Estimates for ideal, clean interfaces

Crystal	Method	Remark	Work of separation [J/m²]
tetragonal PdS (001) on cubic SnF<sub>3</sub> (100)	ML-r²SCAN+rVV10	-	0.45
rutile-type RuO<sub>2</sub> (110) on tetragonal CoPt (100)	ML-r²SCAN+rVV10	-	2.46
cubic ScPt<sub>3</sub> (100) on tetragonal FePd (101)	ML-r²SCAN+rVV10	-	3.58
Fm-3m Ag(100) on I222 Ag2BaSnSe4(010)	ML-r²SCAN+rVV10	this method failed a lab check: work of separation	0.86
Fm-3m Li2Te(111) on P-3m1 BaMg2As2(0001)	ML-r²SCAN+rVV10	-	1.05
tetragonal TaO<sub>2</sub> (110) on anti-ThCr2Si2-type La<sub>2</sub>BiO<sub>2</sub> (103)	ML-r²SCAN+rVV10	-	1.41
FeB-type TiB (001) on rhombohedral CaCN<sub>2</sub> (11-20)	ML-r²SCAN+rVV10	this method failed a lab check: work of separation	1.28
cubic PrH<sub>2</sub> (111) on cubic Ca (111)	ML-r²SCAN+rVV10	-	1.24
Pb (001) on KBr (110)	ML-r²SCAN+rVV10	this method failed a lab check: a work of adhesion's change between two substrates	0.29
Pnma Ru2Si(100) on Fd-3m HfMo2(110)	ML-r²SCAN+rVV10	-	5.77
hexagonal CaP (10-10) on cubic MgSe (100)	ML-r²SCAN+rVV10	-	0.98
Fm-3m LuS(100) on Pm-3m PrHg(110)	ML-r²SCAN+rVV10	-	1.35
orthorhombic CaAg (001) on half-Heusler ThNiSn (110)	ML-r²SCAN+rVV10	this method failed a lab check: work of separation	1.65
cubic RuAl (100) on trigonal Ti<sub>6</sub>O (0001)	ML-r²SCAN+rVV10	-	6.45
tetragonal WB (001) on tetragonal KInTe<sub>2</sub> (211)	ML-r²SCAN+rVV10	this method failed a lab check: work of separation	0.95
P63/mmc V2GaC(10-10) on Im-3m V(100)	ML-r²SCAN+rVV10	-	2.95
tetragonal Ti<sub>5</sub>Si<sub>4</sub> (101) on tetragonal InBi (001)	ML-r²SCAN+rVV10	-	1.7
cubic GeTe (111) on rhombohedral Bi<sub>2</sub>Te<sub>2</sub>Se (0001)	ML-r²SCAN+rVV10	-	0.44
Pnnm CuSe2(010) on Pnma Cr3C2(001)	ML-r²SCAN+rVV10	-	2.86
P212121 BeO2H2(001) on Fm-3m BaS(100)	ML-r²SCAN+rVV10	-	0.67
rhombohedral NaNO<sub>3</sub> (0001) on monoclinic ZnSiO<sub>3</sub> (100)	ML-r²SCAN+rVV10	-	0.5
Pnnm CrB4(101) on I4mm BaSrTi2O6(110) [perovskite (100)]	ML-r²SCAN+rVV10	this method failed a lab check: work of separation	1.88
rhombohedral KErS<sub>2</sub> (0001) on orthorhombic Bi<sub>2</sub>O<sub>2</sub>S (021)	ML-r²SCAN+rVV10	-	0.6
cubic Si (100) on rutile-type CoF<sub>2</sub> (100)	ML-r²SCAN+rVV10	-	1.71
hexagonal Zr<sub>5</sub>Al<sub>3</sub>C (10-10) on tetragonal NdOBr (001)	ML-r²SCAN+rVV10	this method failed a lab check: work of separation	0.45
R-3m Y2C(0001) on R-3m KTbS2(0001)	ML-r²SCAN+rVV10	this method failed a lab check: work of separation	0.23
Imm2 Cu2GeTe3(010) on Fm-3m NbN(100)	ML-r²SCAN+rVV10	-	0.89
tetragonal Cu<sub>2</sub>CdSiTe<sub>4</sub> (103) on cuprite Cu<sub>2</sub>O (110)	ML-r²SCAN+rVV10	-	1.03
rhombohedral FeBO<sub>3</sub> (10-11) on orthorhombic Ag<sub>2</sub>O<sub>3</sub> (010)	ML-r²SCAN+rVV10	-	1.01
L12-ordered CuAu<sub>3</sub> (110) on orthorhombic GdScO<sub>3</sub> (100)	ML-r²SCAN+rVV10	this method failed a lab check: work of separation	1.61
K (110) on SrF<sub>2</sub> (110)	ML-r²SCAN+rVV10	this method failed a lab check: a work of adhesion's change between two substrates	0.32
cubic MgAg (100) on cubic InP (110)	ML-r²SCAN+rVV10	this method failed a lab check: work of separation	1.3